# Neural-network predictions (not first-principles results)

1. MgIn2SnN4 (space group I-42m), (110) surface: ML-DFT (r2SCAN) ionization potential (IP) 5.34 eV
2. Au2F8Mg (space group #82), (101)-oriented surface: ML-r2SCAN+rVV10 ionization potential (IP) 9.01 eV
3. KAgSe (space group Cmcm), (100) surface, from the bulk band edges: ML-hybrid DFT (HSE06) ionization potential (IP) 5.09 eV
4. YSc0.75In0.25O3/LaScO3 on SrSnO3(001): an ML model of a dielectric-dependent hybrid with spin–orbit coupling (remark: this method failed a lab check) CBO (LaScO3 relative to YSc0.75In0.25O3) -0.28 eV
5. BaSi (space group Cmcm): ML-DFT (r2SCAN) (remark: without LO-TO splitting) maximum zone-center phonon frequency (no LO-TO splitting) 327 1/cm
6. AuAlSeS (space group C2/c): ML-r2SCAN+rVV10 κ_L (avg., isotopically pure, 300 K, r2SCAN-BTE) 3.6 W/m-K
7. Cd2NTi2Zr2 (space group #227), (110)-oriented surface: ML-DFT (r2SCAN) E_surf 1.72 J/m2
8. rhombohedral Ni3Se2 (11-20) on tetragonal MgF2 (110): ML-r2SCAN+rVV10 with HSE06 band edges (remark: this method failed a lab check) Schottky barrier height for electrons 2.81 eV
9. KTa0.25Sb0.75O3/SrSnO3 on SrHfO3(001): an ML model of a dielectric-dependent hybrid with spin–orbit coupling (remark: this method failed a lab check) VBO (KTa0.25Sb0.75O3 relative to SrSnO3) 0.34 eV
10. Pnma GdAlO3(100) on Fd-3m Ge(100): ML-r2SCAN+rVV10 with HSE06 band edges (remark: 4f levels left out) VBO (GdAlO3 relative to Ge) -4.20 eV
11. AsLaLi3O12Tc3 (space group #148): ML-r2SCAN+U estimated band gap E_g 1.25 eV
12. melt-quenched amorphous Si0.51Y0.26Al0.23O0.7N0.7: ML-DFT (r2SCAN) (remark: a learned potential made the glass) total dielectric constant (electronic + ionic) 11.4
13. Au3ScO6 (space group P-1): ML-hybrid DFT (HSE06) estimated band gap E_g 2.49 eV
14. 1L-WSSe (Se side down)/Hf (10-10) interface: ML-r2SCAN+rVV10 with HSE06 band edges (remark: this method failed a lab check) Schottky barrier height for electrons 0.78 eV
15. AlBaNiSi2 (space group #62): ML-DFT (r2SCAN) ω_p 3.28 eV
16. Mn2N4Pr3 (space group #12): ML-DFT (r2SCAN) formation energy -1.19 eV per atom